* Pd(001)/Sn-terminated 211 MAX-type Ti$_2$SnC(0001) stack: ML-r2SCAN+rVV10 (remark: this method failed a lab check) work of separation 3.75 J/m²
* TiAl(101)/sinoite-type Si$_2$N$_2$O(110) stack: ML-r2SCAN+rVV10 (remark: this method failed a lab check) work of separation 2.24 J/m²
* CuAu(101) on Pt2Si(100) (ThH2 structure): ML-r2SCAN+rVV10 (remark: this method failed a lab check) work of separation 2.72 J/m²
* Cu(001) on NaTaO3(120) (orthorhombic perovskite structure): ML-r2SCAN+rVV10 (remark: this method failed a lab check) work of separation 0.77 J/m²
* Pt(111)/rock salt-type BaO(001) stack: ML-r2SCAN+rVV10 (remark: this method failed a lab check) work of separation 1.19 J/m²
* Zn(0001)/C-terminated tungsten carbide-type MoC(0001) stack: ML-r2SCAN+rVV10 (remark: this method failed a lab check) work of separation 2.71 J/m²
* Li(110) on ZrO2(101) (tetragonal zirconia structure): ML-r2SCAN+rVV10 (remark: this method failed a lab check) work of separation 1.19 J/m²
* In(101)/rutile-type RuO$_2$(100) stack: ML-r2SCAN+rVV10 (remark: this method failed a lab check) work of separation 1.79 J/m²
* Ce(001)/TaN(11$\bar{2}$0) (ε-TaN type) stack: ML-r2SCAN+rVV10 (remark: this method failed a lab check) work of separation 2.99 J/m²
* Ir(001) on Nb-ended Nb2AlC(0001) (211 MAX structure): ML-r2SCAN+rVV10 (remark: this method failed a lab check) work of separation 6.59 J/m²
* Ir(001)/anti-CdI2-type Ta$_2$C(0001) stack: ML-r2SCAN+rVV10 (remark: this method failed a lab check) work of separation 6.59 J/m²
* Al3Sc(111) on MgO(001) (rock salt structure): ML-r2SCAN+rVV10 (remark: this method failed a lab check) work of separation 0.63 J/m²
* Na(110)/X1 oxyorthosilicate-type La$_2$SiO$_5$(100) stack: ML-r2SCAN+rVV10 (remark: this method failed a lab check) work of separation 0.65 J/m²
* Al(111) on ZrC(110) (rock salt structure): ML-r2SCAN+rVV10 (remark: this method failed a lab check) work of separation 3.67 J/m²
* Bi(0001)/B-terminated CuAl2-type Ta$_2$B(001) stack: ML-r2SCAN+rVV10 (remark: this method failed a lab check) work of separation 1.30 J/m²
* Pb(111)/rhombohedral perovskite-type LaAlO$_3$(10$\bar{1}$0) stack: ML-r2SCAN+rVV10 (remark: this method failed a lab check) work of separation 0.47 J/m²
* La(111)/Sn-terminated 211 MAX-type Ti$_2$SnC(0001) stack: ML-r2SCAN+rVV10 (remark: this method failed a lab check) work of separation 2.67 J/m²
* Au(001)/S-terminated 211 MAX-type Ti$_2$SC(0001) stack: ML-r2SCAN+rVV10 (remark: this method failed a lab check) work of separation 1.44 J/m²
* Cr(110) on Ta-ended Ta2B(001) (CuAl2 structure): ML-r2SCAN+rVV10 (remark: this method failed a lab check) work of separation 4.64 J/m²
* Cu(111)/rhenium diboride-type ReB$_2$(10$\bar{1}$0) stack: ML-r2SCAN+rVV10 (remark: this method failed a lab check) work of separation 3.90 J/m²
* Ni(001)/B-terminated aluminium diboride-type AlB$_2$(0001) stack: ML-r2SCAN+rVV10 (remark: this method failed a lab check) work of separation 4.74 J/m²
* Os(0001)/B-type pentoxide-type Ta$_2$O$_5$(110) stack: ML-r2SCAN+rVV10 (remark: this method failed a lab check) work of separation 1.40 J/m²
* Cd(0001)/aluminium diboride-type ScB$_2$(10$\bar{1}$1) stack: ML-r2SCAN+rVV10 (remark: this method failed a lab check) work of separation 1.64 J/m²
* Na(110)/scheelite-type SrMoO$_4$(112) stack: ML-r2SCAN+rVV10 (remark: this method failed a lab check) work of separation 0.62 J/m²